monoclinic C2F2Mn (C2/m, #12) / ML-r²SCAN+rVV10 shifted to the HSE06 gap / onset of direct absorption at 10 per μm: 4.79 eV